Predictions of a model fitted to DFT for real and hypothetical materials (not calculations)

Crystal	Symmetry	Theory	Remark	Theoretical minimum κL [W/m-K]
Si14F14O2In2	P-1, no. 2	ML-r2SCAN+rVV10	-	0.59
Hf6Nb8Zn5Mo2Ru	P4/mmm, no. 123	ML-r²SCAN	probably metallic, and in good metals electrons carry most of the heat	0.77
V4Au3Pd2	C2/m	ML-r²SCAN	probably metallic, and in good metals electrons carry most of the heat	0.76
NdNi2Si2	I4/mmm, no. 139	ML-r²SCAN	probably metallic, and in good metals electrons carry most of the heat	1.1
YAg4Al2	P-1, no. 2	ML-r²SCAN	probably metallic, and in good metals electrons carry most of the heat	0.70
Y4Ni2Pd	R-3m, no. 166	ML-r²SCAN	probably metallic, and in good metals electrons carry most of the heat	0.59
Pd2SnTe2	P63/mmc, no. 194	ML-r2SCAN+rVV10	probably metallic, and in good metals electrons carry most of the heat	0.47
ErHfZnSi2	Cmcm, no. 63	ML-r²SCAN	probably metallic, and in good metals electrons carry most of the heat	0.9
Nd2NiSn	Cmcm, no. 63	ML-r²SCAN	probably metallic, and in good metals electrons carry most of the heat	0.47
Pd2TeSe3	C2/m, no. 12	ML-r2SCAN+rVV10	probably metallic, and in good metals electrons carry most of the heat	0.47
SrPb	Cmcm, no. 63	ML-r²SCAN	probably metallic, and in good metals electrons carry most of the heat	0.32
Hf12TaNb3Zn8	P4/mmm	ML-r²SCAN	probably metallic, and in good metals electrons carry most of the heat	0.65